| Compound | Space group | Method | IIR of the strongest band [km/mol] |
|---|---|---|---|
| SnAuLa₃S₇ | P2₁/m, no. 11 | ML-r2SCAN meta-GGA | 881 |
| VZrBa₂Se₂O₄ | Cm, no. 8 | ML-r2SCAN+U and HSE06 | 2096 |
| CaSrBa₂Te₂O₁₂ | I4̄m2, no. 119 | ML-r2SCAN and HSE06 | 2017 |
| Bi2SeS2 | R-3m | ML-r2SCAN+rVV10 and r2SCAN | 2678 |
| CsYUO2(PO4)2 | P-1 | ML-r2SCAN meta-GGA | 2213 |
| Cu₂MnHfCa₄O₈ | Pnnm, no. 58 | ML-r2SCAN meta-GGA | 1698 |
| ZnBi₂S₄ | C2/m, no. 12 | ML-r2SCAN meta-GGA | 1266 |
| TaLuTe4 | P2/c | ML-r2SCAN+U and HSE06 | 316 |
| NiBaP₂O₇ | P2₁/c, no. 14 | ML-r2SCAN+U and HSE06 | 1041 |
| ReLiNaF₆ | P3̄1c, no. 163 | ML-r2SCAN and HSE06 | 792 |
| V₂CaO₂F₆ | P1, no. 1 | ML-r2SCAN+U and HSE06 | 1162 |
| LiO₂ | Pbca, no. 61 | ML-r2SCAN and HSE06 | 228 |
| CaZrGe2O7 | C2 | ML-r2SCAN meta-GGA | 1741 |
| C₁₄H₈Cd₃N₁₀S₆ | P1̄, no. 2 | ML-r2SCAN+U+rVV10 and HSE06 | 3089 |
| SnKBr₃ | C2/m, no. 12 | ML-r2SCAN+U+rVV10 and HSE06 | 185 |
| K₂NHS₂O₇ | P2₁/c, no. 14 | ML-r2SCAN meta-GGA | 1573 |